# Values estimated by a neural network for materials that may not exist

When Si3Co (P-6m2) is calculated with ML-DFT (r2SCAN), the E_f is -0.09 eV/atom.
When I-42d CdSnAs2(101) on P63/mmc YSF(0001) is calculated with ML-r²SCAN+rVV10 with HSE06 band edges, the valence band lineup (CdSnAs2 measured from YSF) is 1.92 eV.